Surrogate-model predictions

formula; space group; case; functional; remark; result
monoclinic HfO2; P21/c; complex of Be substituting for Hf and Li in place of one Hf atom; ML-HSE06; -; binding energy for Be_Hf(-2) + Li_Hf(-3) → Be_Hf–Li_Hf(-5) -0.84 eV
α-Al2O3; R-3c; O atom at an interstitial site beside P in place of one Al atom; estimated HSE06; -; binding energy of the neutral pair 4.09 eV
4H-SiC; P63mc; Nb on Si's site next to S on C's site; estimated HSE06; shallow levels aren't counted; +3/+2 ionization level above the VBM 0.68 eV
monoclinic ZrO2; -; As on O's site next to Be on Zr's site; estimated HSE06; -; binding energy (positive if they attract) (As_O(-1) + Be_Zr(-2) → As_O–Be_Zr(-3)) 0.58 eV
bixbyite In2O3; -; Se on O moving with a neighbouring V_O, q = +2; ML-estimated r2SCAN; -; migration energy 2.27 eV
zinc-blende ZnSe; F-43m; O on Se's site next to interstitial Na; estimated HSE06; -; binding energy of the pair in charge state +1 0.15 eV
zinc-blende InP; -; Ga_P-Mg_In complex; ML-predicted HSE06; shallow levels aren't counted; +3/+1 thermodynamic level (from VBM) 0.39 eV
α-quartz SiO2; -; Fe interstitial in the first coordination shell of the Fe_Si substitutional defect; ML-predicted HSE06; -; binding energy (positive if they attract) (Fe_Si(-1) + Fe_i(+1) → Fe_Si–Fe_i(0)) 1.82 eV
sinoite (Si2N2O); -; In substituting for Si paired with one F atom in place of a host N atom at nearest-neighbour distance; surrogate HSE06; shallow levels aren't counted; transition level above valence band (+1/-1) 3.64 eV
Si-I; -; substitutional As neighboring an interstitial vanadium atom; estimated HSE06; shallow levels aren't counted; trap level Et − Ev (2+/+) 0.54 eV
rutile SnO2; -; extra, interstitial Co atom beside Mg substituting for Sn; ML-HSE06; -; defect-pair binding energy for Mg_Sn(-2) + Co_i(+2) → Mg_Sn–Co_i(0) 2.58 eV
wurtzite AlN; -; Ti on the Al sublattice directly beside an extra H atom between lattice sites; ML-predicted HSE06; shallow levels aren't counted; location of ε(0/-1) above the valence band edge 4.36 eV